Calculated results with some random noise added

[approximate HSE06] zinc-blende SiGe (space group F-43m), Ga substituting for Si as a nearest neighbour of one H atom in an interstitial position, an ordered alloy: binding energy of the neutral pair = 1.28 eV
[approximate r2SCAN] SrTiO3 (space group I4/mcm), S on O moving with a neighbouring V_O, q = +2, tetragonal: migration barrier (in all three dimensions) = 0.95 eV
[approximate HSE06] wurtzite AlN, Be on Al's site next to Y on Al's site: binding energy (positive if they attract) (between neutral defects) = -0.01 eV
[approximate HSE06] monoclinic HfO2, Sn_Hf substitutional defect directly beside La occupying one Hf site: pair binding energy for a Fermi level at mid-gap = 0.41 eV
[approximate HSE06] alpha-quartz SiO2 (space group P3221), As on Si's site next to Ga on Si's site: binding energy with pair and constituents neutral = 4.6 eV
[approximate HSE06] diamond, diffusing Fe interstitials [0], unpaired electrons: 2: rate-limiting migration barrier (in all three dimensions) = 1.11 eV
[approximate HSE06] bixbyite In2O3, Mg_In-V_In complex (remark: Mg_In–v_In(-4) may not be converged): energy released by the reaction Mg_In(-1) + v_In(-3) → Mg_In–v_In(-4) = -1.34 eV
[approximate HSE06] α-Al2O3 (space group R-3c), nearest-neighbor pair of Cl on the O site and C substituting for O (remark: C_O–Cl_O(-1) has rearranged away from the named sites): (0/-1) level measured from the valence band maximum = 4.9 eV
[approximate HSE06] wurtzite ZnO (space group P63mc), Mg at a site normally held by Zn directly beside an empty Zn lattice site: complex binding energy for total charge 0 = -0.28 eV
[approximate HSE06] rutile SnO2, W on interstitial sites carrying total charge +3, unpaired electrons: 1 (remark: r2SCAN's barrier changed by +0.36 eV from the smaller supercell to the larger, so it may not be converged in the cell's size; In r2SCAN, at the lowest form, a mostly filled level lies 0.40 eV above the host's conduction edge, so with that method's gap the defect may not hold this charge there): migration barrier (within the (0 0 1) plane) = 1.53 eV
[approximate HSE06] HfZrO4 (space group Pc), Al_Hf-Al_Zr pair, an ordered alloy (remark: the host may rearrange around Al_Hf–Al_Zr(0)): (0/-2) level measured from the valence band maximum = 1.14 eV
[approximate HSE06] β-Si3N4, complex of Mg on the Si sublattice and C on the N sublattice at nearest-neighbour separation (remark: C_N–Mg_Si can rearrange into a lower defect): binding energy associated with C_N(0) + Mg_Si(-2) → C_N–Mg_Si(-2) = -0.86 eV
[approximate HSE06] 4H-SiC (space group P63mc), Sc on Si's site next to interstitial O: transition level above valence band (+1/0) = 0.14 eV
[approximate HSE06] bixbyite Y2O3, Al substituting for Y immediately neighbouring substitutional Zr on the Y site: charge transition level (0/-1) below the conduction band minimum = 0.45 eV
[approximate HSE06] monoclinic ZrO2, C on the O sublattice immediately neighbouring Cl on the O sublattice (remark: a level of C_O–Cl_O may be missing): binding energy for all-neutral constituents = 2.23 eV
[approximate HSE06] silicon, S_Si substitutional defect and Pt occupying one Si site on neighbouring sites: +1/0 ionization level above the VBM = 0.91 eV
[approximate HSE06] wurtzite GaN, interstitial Ga beside As replacing a N atom: E_B (neutral) = 0.22 eV
[approximate HSE06] InGaZnO4 (space group P2/m), single Zn atom replacing Ga with a single N atom replacing O as its nearest neighbour, an ordered alloy (remark: the host may rearrange around N_O–Zn_Ga(+2); the host may rearrange around N_O(+3); N_O(+3) may not be converged): reaction energy gain for N_O(+3) + Zn_Ga(-1) → N_O–Zn_Ga(+2) = 2.23 eV
[approximate HSE06] diamond-cubic Ge (space group Fd-3m), B_Ge-N_Ge complex: energy released by the reaction B_Ge(-1) + N_Ge(+1) → B_Ge–N_Ge(0) = -0.2 eV
[approximate HSE06] orthorhombic Si2N2O, complex of Al replacing a Si atom and an Al_Si substitution: binding energy of the neutral pair = 0.71 eV
[approximate HSE06] zinc-blende InP (space group F-43m), complex of a missing In atom and a vacant P site: transition level above valence band (+1/0) = -0.21 eV
[approximate r2SCAN] TiO2 (space group I41/amd), mobile interstitial Be in the +2 charge state, anatase: diffusion barrier (in all three dimensions) = 0.96 eV
[approximate HSE06] h-BN (space group P63/mmc), O substituting for N paired with O at a N site (remark: the host may rearrange around O_N–O_N(-2)): binding energy (positive if they attract) (Fermi level at the conduction band's bottom) = 2.73 eV
[approximate HSE06] tungstenite (WS2) (space group P63/mmc), N on the S sublattice and one N atom in place of a host S atom on neighbouring sites: binding energy (positive if they attract) (between neutral defects) = 0.18 eV